formula  space group  theory  elastic modulus c13 [GPa]
intermetallic Zn9Ga2Pt3Au6  Cmme  ML-r2SCAN  114
intermetallic ScHfZn2Sn2  P3m1  ML-r2SCAN  51
barium magnesium sulfide Ba5Mg3S  Cm  ML-r2SCAN  9
SrYSbTe  R3m  ML-r²SCAN+rVV10 and r²SCAN  32